ML estimates for possibly hypothetical materials (not calculations)

Au6MoCa2 [P-3m1] by ML-r²SCAN => reflectivity for light of wavelength 450 nm 56 %
ReCu2Cl6 [P2_1/c] by ML-HSE => predicted band gap including spin-orbit coupling 2.2 eV
Sn3Fr4As2H6 [P-42c] by ML-r2SCAN+rVV10 shifted to the HSE06 gap => long-wavelength birefringence 0.09
LaRu2(110)/LaSF(001), lattice match 2 by ML-r2SCAN+rVV10 => shortest film–substrate distance 2.4 Å